ML estimates for possibly hypothetical materials

When SrZrTe3 (space group Pnma) is calculated with ML-r2SCAN+rVV10, the shear modulus is 22 GPa. We ran ML-DFT (r2SCAN) on Y2Pb3Ge2 (space group C2/m) and found that its shear modulus is 23 GPa. When CaLa2CoAgPd4 (space group Imm2) is calculated with ML-DFT (r2SCAN), the shear modulus is 29 GPa. When Ca2InS (space group Cmcm, no. 63) is calculated with ML-DFT (r2SCAN), the shear modulus is 27 GPa. We ran ML-r2SCAN+rVV10 on AlIn2BiMo2O12 (space group C2/c) and found that its shear modulus is 63 GPa. We ran ML-DFT (r2SCAN) on CrRh3Zn2 (space group Pbcn, no. 60) and found that its shear modulus is 80 GPa. When MnPdF4 (space group I4/mcm, no. 140) is calculated with ML-r2SCAN+rVV10, the shear modulus is 31 GPa. We ran ML-r2SCAN+rVV10 on RbNaLiBr3 (space group C2/m) and found that its shear modulus is 8 GPa. When NaInCl4 (space group Pbcn) is calculated with ML-DFT (r2SCAN), the shear modulus is 9 GPa. When BaScRuPt4Rh24 (space group R-3m, no. 166) is calculated with ML-DFT (r2SCAN), the shear modulus is 104 GPa. We ran ML-r2SCAN+U on Ca2Mn4In6ReO18 (space group P3m1, no. 156) and found that its shear modulus is 52 GPa. When Si4Se7 (space group R-3, no. 148) is calculated with ML-r2SCAN+rVV10, the shear modulus is 9 GPa. When LiInPaCl6 (space group P-31c, no. 163) is calculated with ML-r2SCAN+rVV10, the shear modulus is 8 GPa. When PuIn2Bi (space group P4/mmm, no. 123) is calculated with ML-DFT (r2SCAN), the shear modulus is 25 GPa. When Pd15InBi4 (space group P4/mmm, no. 123) is calculated with ML-DFT (r2SCAN), the shear modulus is 39 GPa. When Sr3V(BO3)3 (space group P4/ncc, no. 130) is calculated with ML-r2SCAN+U, the shear modulus is 51 GPa.